{"compound": "K2Tc(BO3)2", "space_group": "R-3m", "system": "at 300 K", "method": "ML-r²SCAN", "κ_lat without phonon-isotope scattering [W/(m·K)]": 4}
{"compound": "AgGeAs", "space_group": "I4_132, cubic", "system": "T/K = 300", "method": "ML-r²SCAN", "κ_lat without phonon-isotope scattering [W/(m·K)]": 1.8}
{"compound": "Rb2BaSr8Sn3Te14", "space_group": "Pnna", "system": "temperature: 300", "method": "ML-r2SCAN+rVV10", "directionally averaged lattice thermal conductivity κl at room temperature for a monoisotopic composition (Peierls–Boltzmann equation, r2SCAN) [W/(m·K)]": 0.7}
{"compound": "CsAs2S4", "space_group": "P-1, triclinic", "method": "ML-r2SCAN+rVV10", "directionally averaged lattice thermal conductivity κl at room temperature for a monoisotopic composition (Peierls–Boltzmann equation, r2SCAN) [W/(m·K)]": 0.7}
{"compound": "Mg2SnSb2", "space_group": "P-3m1, trigonal", "method": "ML-r2SCAN+rVV10", "directionally averaged lattice thermal conductivity κl at room temperature for a monoisotopic composition (Peierls–Boltzmann equation, r2SCAN) [W/(m·K)]": 1.3}
{"compound": "YAu2(SeO4)4", "space_group": "C2/m, monoclinic", "system": "T/K = 300", "method": "ML-r²SCAN", "κ_lat without phonon-isotope scattering [W/(m·K)]": 1.9}
{"compound": "Zn3O2S", "space_group": "Cc", "system": "at 300 K", "method": "ML-r²SCAN", "κ_lat without phonon-isotope scattering [W/(m·K)]": 20}
{"compound": "C16H13N3O2", "space_group": "P-1", "method": "ML-r2SCAN+rVV10", "directionally averaged lattice thermal conductivity κl at room temperature for a monoisotopic composition (Peierls–Boltzmann equation, r2SCAN) [W/(m·K)]": 1.8}
{"compound": "Zn2Be3Te5", "space_group": "Cmc2_1, orthorhombic", "system": "temperature: 300", "method": "ML-r²SCAN", "directionally averaged lattice thermal conductivity κl at room temperature for a monoisotopic composition (Peierls–Boltzmann equation, r2SCAN) [W/(m·K)]": 16}
{"compound": "lithium indium telluride (LiInTe2)", "space_group": "I-42d, tetragonal", "system": "temperature: 300", "method": "ML-r²SCAN", "directionally averaged lattice thermal conductivity κl at room temperature for a monoisotopic composition (Peierls–Boltzmann equation, r2SCAN) [W/(m·K)]": 5}
{"compound": "Ba4Nb2O9", "space_group": "P-6, hexagonal", "method": "ML-r²SCAN", "directionally averaged lattice thermal conductivity κl at room temperature for a monoisotopic composition (Peierls–Boltzmann equation, r2SCAN) [W/(m·K)]": 1.2}
{"compound": "CsBeCl3", "space_group": "Pnma, orthorhombic", "system": "T/K = 300", "method": "ML-r2SCAN+rVV10", "κ_lat without phonon-isotope scattering [W/(m·K)]": 0.6}
{"compound": "RbSrEr2Cr5S12", "space_group": "C2/m, monoclinic", "method": "ML-r2SCAN+rVV10", "directionally averaged lattice thermal conductivity κl at room temperature for a monoisotopic composition (Peierls–Boltzmann equation, r2SCAN) [W/(m·K)]": 3}
{"compound": "Y2Se3Br5NCl10", "space_group": "P21", "system": "at 300 K", "method": "ML-r2SCAN+rVV10", "κ_lat without phonon-isotope scattering [W/(m·K)]": 0.4}
{"compound": "silver antimony sulfide (AgSbS2)", "space_group": "Fd-3m, cubic", "system": "T/K = 300", "method": "ML-r2SCAN+rVV10", "κ_lat without phonon-isotope scattering [W/(m·K)]": 0.8}
{"compound": "SrDyCuTe3", "space_group": "Cmcm, orthorhombic", "system": "T/K = 300", "method": "ML-r2SCAN+rVV10", "κ_lat without phonon-isotope scattering [W/(m·K)]": 1.4}
{"compound": "TlLaPo2", "space_group": "R-3m", "system": "temperature: 300", "method": "ML-r2SCAN+rVV10", "directionally averaged lattice thermal conductivity κl at room temperature for a monoisotopic composition (Peierls–Boltzmann equation, r2SCAN) [W/(m·K)]": 1.0}
{"compound": "BaCdMnTe3", "space_group": "Cmcm, orthorhombic", "system": "T/K = 300", "method": "ML-r2SCAN+rVV10", "κ_lat without phonon-isotope scattering [W/(m·K)]": 0.8}
{"compound": "NaSc(CO3)2", "space_group": "R-3, rhombohedral", "method": "ML-r²SCAN", "directionally averaged lattice thermal conductivity κl at room temperature for a monoisotopic composition (Peierls–Boltzmann equation, r2SCAN) [W/(m·K)]": 4}
{"compound": "Bi2Zn3S2Cl8", "space_group": "C2/m, monoclinic", "system": "T/K = 300", "method": "ML-r2SCAN+rVV10", "κ_lat without phonon-isotope scattering [W/(m·K)]": 0.7}
{"compound": "La6ZnO12", "space_group": "P21", "system": "at 300 K", "method": "ML-r²SCAN", "κ_lat without phonon-isotope scattering [W/(m·K)]": 2.1}
{"compound": "ordered Hg0.5Zn0.5S", "space_group": "P-4m2, tetragonal", "system": "T/K = 300", "method": "ML-r2SCAN+rVV10", "κ_lat without phonon-isotope scattering [W/(m·K)]": 1.9}
{"compound": "Tl2NiAs4Se8", "space_group": "C2/c, monoclinic", "system": "temperature: 300", "method": "ML-r2SCAN+rVV10", "directionally averaged lattice thermal conductivity κl at room temperature for a monoisotopic composition (Peierls–Boltzmann equation, r2SCAN) [W/(m·K)]": 0.4}
{"compound": "Sr2CuO2(CO3)", "space_group": "I4/m, tetragonal", "method": "ML-r²SCAN", "directionally averaged lattice thermal conductivity κl at room temperature for a monoisotopic composition (Peierls–Boltzmann equation, r2SCAN) [W/(m·K)]": 2.3}